Crystal; Functional; Remark; Work of separation (WoS) [J/m²]
Te₃SeO₈(001) (P-1) covered by XeF₂(211) (I4/mmm); ML-r2SCAN+rVV10; this method failed a lab check; 0.19
C2/m CuAl(001) on Pmc21 ScAlN2(010) [wurtzite (10-10)], fit 2; ML-r2SCAN+rVV10; this method failed a lab check; 2.34
Au(110) (Fm-3m) covered by Pt(100) (Fm-3m), lattice match 2; ML-r2SCAN+rVV10; this method failed a lab check; 3.38
GeS(100) (Pnma) covered by Cu₂ZnGeTe₄(001) (I-4); ML-r2SCAN+rVV10; this method failed a lab check; 0.42